Estimated by a model fitted to DFT

## hexagonal GeO2, Be on Ge's site next to Hf on Ge's site
ML-estimated HSE06 results
E_B (neutral): 0.8 eV

## α-Al2O3, one Sr atom in place of a host Al atom in the first coordination shell of Hf substituting for Al
ML-HSE06 results
energy gain upon Hf_Al(+1) + Sr_Al(-1) → Hf_Al–Sr_Al(0): 0.78 eV

## rock-salt MgO, complex of titanium substituting for magnesium and titanium on the magnesium site
estimated HSE06 results
binding energy of the complex formed via Ti_Mg(+1) + Ti_Mg(+2) → Ti_Mg–Ti_Mg(+3): -0.75 eV

## 4H-SiC, nearest-neighbour configuration of Pt substituting for Si and the Be interstitial
ML-predicted HSE06 results
binding energy (Fermi level at mid-gap): 2.23 eV

## zinc-blende CdTe [F-43m], nearest-neighbour pair of the Te vacancy and Ba on the Cd sublattice
ML-HSE06 results
binding energy (positive if they attract) (Ba_Cd(0) + v_Te(0) → Ba_Cd–v_Te(0)): 0.64 eV

## diamond, first-neighbour pair formed by a single Mg atom replacing C and Ga occupying one C site
estimated HSE06 results
binding energy (Fermi level at the valence band's top): 4.7 eV

## rutile SnO2, substitutional silver on the tin sublattice paired with a Ta_Sn substitution
ML-estimated HSE06 results
E_B (neutral): 2.84 eV

## quartz (SiO2) [P3221], Lu substituting for Si with an extra K atom between lattice sites as its nearest neighbour
estimated HSE06 results
binding energy (attraction positive) for Lu_Si(0) + K_i(+1) → Lu_Si–K_i(+1): 0.75 eV

## bixbyite In2O3, As on O's site next to interstitial Li
ML-HSE06 results
remark: shallow levels aren't counted
+6/+4 level relative to the VBM: 0.88 eV

## crystalline InGaZnO4, with Ga and Zn ordered in rows, germanium on the indium site paired with yttrium in place of one zinc atom
ML-predicted HSE06 results
fixed-charge binding energy for Ge_In(+1) + Y_Zn(+1) → Ge_In–Y_Zn(+2): -0.15 eV

## diamond cubic Si [Fd-3m], F_i interstitial next to a Ni interstitial
ML-estimated HSE06 results
binding energy for F_i(-1) + Ni_i(0) → F_i–Ni_i(-1): 0.36 eV

## zinc-blende BAs, interstitial Li beside P substituting for B
surrogate HSE06 results
binding energy for E_F pinned at mid-gap: -0.02 eV